Output of a DFT surrogate for possibly hypothetical materials:

ML-r2SCAN with HSE06 band edges run on LaIr5/Si(100) stack (remark: this method failed a lab check) finished: electron injection barrier = 0.51 eV
ML-PBEsol run on Ti9NbNi7Te2 [Ama2], (100) surface finished: work function φ = 3.98 eV
an ML model of a learned potential run on amorphous Si76Ta24 oxide finished: mass density (ρ) = 3.36 g/cm3
ML-r²SCAN run on amorphous SiO2/HfO2 with an oxide layer of 50% Gd and 50% Sm (remark: a learned potential made the glass; this method failed a lab check; the HfO2 is largely crystalline) finished: V_th shift = -0.475 V
ML-PBEsol run on LaPtGa4 [Cmcm] finished: formation energy from the elements = -0.71 eV/atom
ML-r²SCAN run on tantalum-cobalt metallic glass (65 at.% Ta and 35 at.% Co) (remark: a learned potential made the glass) finished: mass density (ρ) = 14.89 g/cm3
ML-r²SCAN run on VTa/SiO2 (remark: a learned potential made the glass) finished: ideal work of separation with unrelaxed surfaces = 2.57 J/m2
ML-r2SCAN+rVV10 with HSE06 band edges run on cubic PdCu3(100) deposited on tetragonal BaO2(001) (remark: this method failed a lab check) finished: electron injection barrier = 2.62 eV
ML-r2SCAN with HSE06 band edges run on AgCuHgGeS4 [I-4, #82], missing Ag atom, at the allowed chemical potentials that minimize its formation energy (remark: further charges may be stable) finished: formation energy with the Fermi level at midgap = 0.48 eV
ML-r²SCAN run on amorphous Si58Fe32B10 (remark: a learned potential made the glass) finished: mass density (ρ) = 5.09 g/cm3
ML-r2SCAN+rVV10 with HSE06 band edges run on interface between Pb(001) and CaWO4(112) finished: electron injection barrier = 1.10 eV
ML-r²SCAN run on Mg2Au on GaAs(110) finished: energy per unit interface area = 0.58 J/m2
ML-r²SCAN run on Ca2CuRhO6 [P2_1/c, #14], (010) face, from the bulk band edges finished: ionization potential = 6.06 eV
ML-r2SCANh run on Ba9Sn3Ge9TeSe2 [R3, #146] finished: formation energy from the elements = -1.03 eV/atom
ML-r2SCAN+rVV10 run on Cs2RbLi2GaS4 [P2_1/c, #14], temperature: 300 finished: average LTC at 300 K excluding isotope scattering, from r2SCAN Boltzmann transport calculations = 0.60 W m-1 K-1
ML-r2SCAN+rVV10 with HSE06 band edges run on Cd(0001) on KBr(001) (rock salt structure) finished: electron injection barrier = 2.37 eV